a-HfLaMgOx (Hf:La:Mg = 40:37:23) by ML-r2SCAN+rVV10 (remark: a learned potential made the glass) -> Young's modulus 109 GPa
silicon (No. 227), Ni on a lattice site by ML-hybrid DFT (HSE06) (remark: further charges may be stable) -> (+/0) level relative to the valence band maximum 0.16 eV
Al0.8125In0.1875Sb/Ga0.3125Al0.6875Sb grown on InAs(110) by ML-HSE06 with spin–orbit coupling (remark: this method failed a lab check) -> conduction band offset ΔE_c (positive if lower in In0.1875Al0.8125Sb) 0.05 eV
Ni4Ba4Si2Te9 (No. 55), neutral Ni vacancy, Ni-rich by ML-DFT (r2SCAN) -> energy of formation 0.30 eV
monolayer MoS2 on CoSi2(111) by ML-r2SCAN+rVV10 with HSE06 band edges (remark: this method failed a lab check) -> n-type barrier height 0.98 eV
ZnAsTe3 (No. 11) by ML-r2SCAN+rVV10 -> modulus of rigidity 12.9 GPa
MgBeTe2 (R3m) by ML-r2SCAN+rVV10 -> K_0 48.1 GPa
ordered BeSn0.5Si0.5As2 (No. 82), Ga at the Sn position, in the growth that favours it most by ML-r2SCAN with HSE06 band edges (remark: further charges may be stable) -> midgap formation energy -0.23 eV
zinc(II) selenide(10-10) surface (No. 186) by an ML model of the study of adsorption in HSE06 (starting from r2SCAN's structures) -> H adsorption energy (HSE06) 1.74 eV
MgLa/O-terminated diamond(001) interface by ML-DFT (r2SCAN) -> interfacial energy -6.30 J m⁻²
W6RhTiCa4O24 (No. 1) by ML-DFT (r2SCAN) (remark: without LO-TO splitting) -> ω_max(Γ) 910 cm⁻¹
Pt6Tl4Sc18Y3La (No. 215) by ML-DFT (r2SCAN) -> modulus of rigidity 37.5 GPa
BaHf0.75Ti0.25O3/SrZr0.25Sn0.75O3 on Sr0.5Pb0.5Hf0.75Ge0.25O3(001) by an ML model of a dielectric-dependent hybrid with spin–orbit coupling (remark: this method failed a lab check) -> conduction band offset ΔE_c (positive if lower in BaHf0.75Ti0.25O3) 0.55 eV
manganese iron lead oxide (Mn3FePb2O9) (No. 60) by ML-r2SCAN+U -> K_0 136 GPa
indium thallium sulfide (InTlS3) (No. 169), Mg at the Tl position by an ML model of the study of a defect (r2SCAN, against HSE06's band edges, with one trapped carrier's self-interaction removed) (remark: further charges may be stable) -> energy of formation of the defect with the Fermi energy at the gap centre, in the growth limit that favours it 0.82 eV
Sr3B2S6 (No. 15), neutral S vacancy, S-rich by ML-HSE06+D3 -> energy of formation 3.85 eV